* ML MoTe2/Sb (0001) interface: ML-r2SCAN+rVV10 unrelaxed W_sep 0.27 J m-2
* ML arsenene/Pt (100) interface: ML-r2SCAN+rVV10 unrelaxed W_sep 2.29 J m-2
* ML Bi2Se3/IrO2 (110) interface: ML-r2SCAN+rVV10 unrelaxed W_sep 1.09 J m-2
* ML SnSe2/TaN (110) interface: ML-r2SCAN+rVV10 unrelaxed W_sep 5.54 J m-2
* ML PtTe2/PdTe2 interface: ML-r2SCAN+rVV10 unrelaxed W_sep 0.43 J m-2
* monolayer TiS3 on NbN(100): ML-r2SCAN+rVV10 unrelaxed W_sep 2.42 J m-2
* ML WSe2/Nb2CS2 interface: ML-r2SCAN+rVV10 unrelaxed W_sep 0.36 J m-2
* ML GaS/NiSi2 (110) interface: ML-r2SCAN+rVV10 unrelaxed W_sep 0.31 J m-2
* ML WSi2N4/IrO2 (110) interface: ML-r2SCAN+rVV10 unrelaxed W_sep 0.55 J m-2
* monolayer SnS on Re(10-10): ML-r2SCAN+rVV10 unrelaxed W_sep 3.11 J m-2
* ML MoSSe (Se side down)/PdBi2 interface: ML-r2SCAN+rVV10 unrelaxed W_sep 0.35 J m-2
* ML WSSe (Se side down)/NbN (100) interface: ML-r2SCAN+rVV10 unrelaxed W_sep 0.78 J m-2
* ML HfS2/As (01-12) interface: ML-r2SCAN+rVV10 unrelaxed W_sep 0.34 J m-2
* ML SnSe2/HfTe2 interface: ML-r2SCAN+rVV10 unrelaxed W_sep 0.22 J m-2
* ML BiOCl/Tl (10-10) interface: ML-r2SCAN+rVV10 unrelaxed W_sep 0.30 J m-2
* ML SnS/Ir (111) interface: ML-r2SCAN+rVV10 unrelaxed W_sep 1.86 J m-2
* monolayer MoSi2N4 on Al(100): ML-r2SCAN+rVV10 unrelaxed W_sep 0.30 J m-2
* monolayer HfSe2 on ZrC(100): ML-r2SCAN+rVV10 unrelaxed W_sep 0.69 J m-2
* ML WS2/Os (0001) interface: ML-r2SCAN+rVV10 unrelaxed W_sep 1.35 J m-2
* ML BiOCl/W (100) interface: ML-r2SCAN+rVV10 unrelaxed W_sep 1.04 J m-2
* ML PbI2/Ag (111) interface: ML-r2SCAN+rVV10 unrelaxed W_sep 0.40 J m-2
* monolayer HfSe2 on IrTe2: ML-r2SCAN+rVV10 unrelaxed W_sep 0.28 J m-2
* monolayer TiS3 on Fe(100): ML-r2SCAN+rVV10 unrelaxed W_sep 4.22 J m-2
* ML ZrSe2/VSe2 interface: ML-r2SCAN+rVV10 unrelaxed W_sep 0.27 J m-2